Estimates, from a fitted model

Columns: ML-estimated fundamental band gap [eV]; ML-estimated modulus of rigidity [GPa]; ML-estimated heat of formation [eV/atom]
WLi$_{3}$N$_{3}$: 2.77, 41.1, -0.76
LiGa$_{0.1}$In$_{0.9}$Se$_{2}$ (space group I$\bar{4}$2d): 2.65, 15.2, -0.98
Zr$_{0.7}$Hf$_{0.3}$H$_{2}$CO$_{3}$F$_{3}$: 5.74, 17.2, -2.35
Ti$_{2}$Ba$_{3}$O$_{5}$F$_{4}$ (space group I4/mmm): 3.56, 42.0, -3.66
Sr$_{4}$Se$_{3}$S (space group Pnma): 3.75, 30.5, -2.37
GaY3Se6: 2.03, 26.8, -1.78
ZrEr$_{2}$S$_{5}$: 1.53, 46.5, -2.12
Ag$_{2}$In$_{0.08}$Ga$_{1.92}$SiS$_{6}$: 3.02, 20.9, -0.72
Ar$_{0.85}$Re$_{0.15}$: 5.76, 4.56, -0.33
CuO$_{0.4}$I$_{0.6}$P$_{0.08}$: 2.00, 12.5, -0.57
Cd0.9MgP4Zn0.1Sn2 (space group I-4): 1.58, 30.1, -0.31
Sr0.2Ba0.8Mn4Cu3O12: 0.84, 94, -1.77
InK$_{3}$Br$_{6}$: 3.47, 6.2, -1.65
Hf0.69Ti0.31Se2: 0.43, 23.1, -1.38
Ba$_{0.94}$Mg$_{0.06}$Te: 3.08, 18.2, -1.96
In$_{0.34}$Tb$_{0.66}$AsO$_{4}$: 4.32, 48.5, -2.34